Within ML-r2SCAN, the (01-12) facet of Rh3Cu2Sb [P-3m1] is found to have a surface energy of 1.6 J m⁻².

Within ML-r²SCAN+rVV10, a NiAl(110) coating on SnO2(110) (remark: this method failed a lab check) is found to have an interfacial work of separation of 1.8 J m⁻².